| crystal | symmetry | case | method | remark | result |
|---|---|---|---|---|---|
| trigonal BiGa2Au2 | #143 | - | ML-r²SCAN | - | plasma energy ħω_p 5.1 eV |
| triclinic W5Ca11N16 | #2 | - | ML-r²SCAN | - | effective mass (holes) 7 mₑ |
| orthorhombic Co3Cr | #59 | (100) face | ML-r²SCAN | - | vacuum work function 4.8 eV |
| hexagonal CaSe | #194 | temperature: 300 | ML-r2SCAN+rVV10 | - | Tr(κL)/3 of the isotopically pure material at 300 K (BTE, r2SCAN functional) 10 W m-1 K-1 |
| tetragonal Ag2YSi2 | #139 | - | ML-r²SCAN | - | room-temperature resistivity 12 μΩ·cm |
| monoclinic Sc2K2GeS6 | #12 | at 300 K | ML-r2SCAN+rVV10 | - | isotopically pure lattice thermal conductivity 2.3 W m-1 K-1 |
| InAlAs2(001)/ZrNi2Si2 interface | - | - | ML-r²SCAN | - | interface energy E_int 0.9 J/m2 |
| rhombohedral Bi2Ag3K3 | #166 | - | ML-HSE | - | clamped-ion dielectric permittivity ε(∞) 9 |
| cubic PuSb4O12 | #204 | - | ML-r2SCAN+U | without LO-TO splitting | highest optical phonon frequency at Γ 806 cm⁻¹ |
| CdZnTe2(001)/V3Rh interface | - | - | ML-r2SCAN with HSE06 band edges | this method failed a lab check | n-type barrier height 0.9 eV |
| monoclinic CdTlRbSe3 | #9 | temperature: 300 | ML-r2SCAN+rVV10 | - | Tr(κL)/3 of the isotopically pure material at 300 K (BTE, r2SCAN functional) 0.4 W m-1 K-1 |
| orthorhombic GaSI | #62 | - | ML-r2SCAN+D4 | - | shear modulus of elasticity 11 GPa |